Estimated by a model fitted to DFT

tetragonal Zr₂Ni(211) on fcc nickel(100) was studied in estimated r2SCAN+rVV10, where its work of separation equals 4.53 J/m².
Within estimated r2SCAN+rVV10, the sodium(110)/orthorhombic perovskite-structured yttrium orthoaluminate (100) interface (remark: this method failed a lab check: a work of adhesion's change between two substrates) is found to have a work of separation of 0.71 J/m².
Within estimated r2SCAN+rVV10, the iron(110)/silicon carbide (101̄0) (4H type) interface (remark: this method failed its lab check) is found to have a work of separation of 3.66 J/m².
zinc-blende aluminum antimonide (110) on orthorhombic ruthenium diantimonide (010) was studied in estimated r2SCAN+rVV10, where its work of separation equals 1.38 J/m².
cubic SrHg(100) on hexagonal titanium diboride (101̄1) was studied in estimated r2SCAN+rVV10, where its work of separation equals 1.85 J/m².
the potassium(110)/niobium monoxide-structured niobium monoxide (110) interface was studied in estimated r2SCAN+rVV10 (remark: this method has passed no lab check, and failed one on pairs that react), where its work of separation equals 0.91 J/m².
Within estimated r2SCAN+rVV10, orthorhombic indium monosulfide (010) on trigonal zirconium diselenide (0001) is found to have a work of separation of 0.22 J/m².
Imma BaAg2(011) on Fm-3m TiN(100) was studied in estimated r2SCAN+rVV10, where its work of separation equals 0.89 J/m².
Within estimated r2SCAN+rVV10, Pm-3m TiTc(110) on I41/amd HfSiO4(100) (remark: this method failed a lab check: work of separation) is found to have a work of separation of 1.4 J/m².
Within estimated r2SCAN+rVV10, P21/m TiS3(001) on C2/c LaNbO4(110) is found to have a work of separation of 0.46 J/m².
rhombohedral RbDyO₂(0001) on rhombohedral chromium germanium telluride (0001) was studied in estimated r2SCAN+rVV10, where its work of separation equals 0.3 J/m².
Within estimated r2SCAN+rVV10, hexagonal BaAg₅(0001) on bcc tungsten(100) is found to have a work of separation of 2.86 J/m².
Within estimated r2SCAN+rVV10, C15 YPt₂(100) on cubic LaPt₂(100) is found to have a work of separation of 3.96 J/m².
Within estimated r2SCAN+rVV10, fcc silver(111) on trigonal MgBe₂N₂(101̄1) (remark: this method failed a lab check: work of separation) is found to have a work of separation of 0.72 J/m².
the strontium(001)/C40-structured tantalum disilicide (101̄1) interface was studied in estimated r2SCAN+rVV10 (remark: this method has passed no lab check, and failed one on pairs that react), where its work of separation equals 1.89 J/m².
Within estimated r2SCAN+rVV10, P21212 Pd7Se4(100) on I-42m Cu2WS4(001) (remark: this method failed a lab check: work of separation) is found to have a work of separation of 0.81 J/m².
Within estimated r2SCAN+rVV10, hexagonal dysprosium(0001) on tetragonal magnesium hydride (100) (remark: this method failed a lab check: work of separation) is found to have a work of separation of 1.55 J/m².
tetragonal V₃B₂(201) on orthorhombic CaAg(001) was studied in estimated r2SCAN+rVV10, where its work of separation equals 2.29 J/m².
the copper(001)/rutile-structured iridium oxide (110) interface was studied in estimated r2SCAN+rVV10 (remark: this method has passed no lab check, and failed one on pairs that react), where its work of separation equals 2.47 J/m².
Cmcm BaPd(010) on Fd-3m PrMg2(110) was studied in estimated r2SCAN+rVV10, where its work of separation equals 1.09 J/m².
Within estimated r2SCAN+rVV10, hexagonal cobalt(101̄0) on orthorhombic yttrium monosilicide (010) is found to have a work of separation of 3.34 J/m².
trigonal zirconium disulfide (0001) on hexagonal tungsten diselenide (0001) was studied in estimated r2SCAN+rVV10, where its work of separation equals 0.3 J/m².
orthorhombic thallium iodide (010) on monoclinic bismuth dioxide (111̄) was studied in estimated r2SCAN+rVV10, where its work of separation equals 0.46 J/m².
Within estimated r2SCAN+rVV10, the strontium(001)/MnP-structured nickel germanide (011) interface (remark: this method has passed no lab check, and failed one on pairs that react) is found to have a work of separation of 2.05 J/m².